Estimates, from a fitted model

ML-estimated volume per atom [Å³ per atom]:
EuBi₂S₄Br: 25.4
CsBaCl3: 35.9
PdH₈C₄Cl₂O₂: 11.18
Zr4ZnFe2H4S9: 17.32
Ba₀.₂₅H₂Sr₀.₇₅: 15.68
Rb2SnBr4: 38.7
Ga₃Ge₄Li₃S₂Se₁₂: 24.4
Si₀.₂₅Ge₀.₇₅S₂: 23.9
Rb₃CdO₂ [Pnma, #62]: 24.4
LiH₈C₃ClO₆: 9.85
K3CaAsCO7: 15.22
Ca2Rh2Se3O15: 13.01
Sm₃Ge₁₃Rh₄: 18.30
BaYCuS3: 23.0
K₂NdZrP₃O₁₂: 14.83
ZnBPd₅: 13.50
MoP2H2CO9: 12.14
Sr₄BiSnN₅: 18.83
TmNd₇S₁₂: 23.2
SmMgSe₂ClO₆: 15.73
Ho₃Al₁₂Fe₄ [P6₃/mmc, #194]: 16.29
Ti7Os6O24: 10.64
Dy₀.₉₄Bi₀.₀₆Cl₃: 26.7
Na₉AlAs₄: 25.1